Surrogate-model predictions

polar orthorhombic HfO2, Al at a site normally held by Hf and an interstitial N atom on neighbouring sites; surrogate HSE06; complex binding energy, Al_Hf(-1) + N_i(+3) → Al_Hf–N_i(+2) 2.36 eV
4H-SiC, Mo on Si's site next to interstitial H; surrogate HSE06; association energy for Mo_Si(+2) + H_i(+1) → Mo_Si–H_i(+3) -0.46 eV